Learned estimates of DFT results for real and hypothetical materials:

With ML-DFT (r2SCAN), we obtain for AcSn3(101) surface in I4/mmm, #139 a work function Φ of 4.0 eV.
Calculations on Cd2TeS in P3m1, #156 with ML-HSEsol (remark: without LO-TO splitting) yield a highest phonon wavenumber at q = 0 (without LO–TO splitting) of 262 cm^-1.
With ML-r2SCAN+rVV10, we obtain for Cs5Bi3C26 in I4/m a modulus of rigidity of 45 GPa.
With ML-DFT (r2SCAN), we obtain for non-crystalline Sc0.42Si0.36La0.22O1.081N0.4 (remark: a learned potential made the glass) a predicted band gap (tail states included) of 3.1 eV.